Calculated results with some random noise added

Within approximate HSE06, La on Zr's site next to Y on Hf's site in HfZrO4 (Pc) (an ordered alloy) (remark: the host may rearrange around La_Zr–Y_Hf(+1); the host may rearrange around La_Zr(+1)) is found to have a binding energy associated with La_Zr(+1) + Y_Hf(0) → La_Zr–Y_Hf(+1) of 0.63 eV.